A fitted model's guesses for real and hypothetical materials

Formula  Space group  Method  Volumetric mass density [g cm⁻³]
GaCo3O6  #7  ML-r2SCAN meta-GGA  6.38
AcZrNbO6  #163  ML-r2SCAN meta-GGA  6.17
Ba3YIn2Co9Pt3  #166  ML-r2SCAN meta-GGA  8.58
NaTaS2  P1  ML-r2SCAN+rVV10  6.09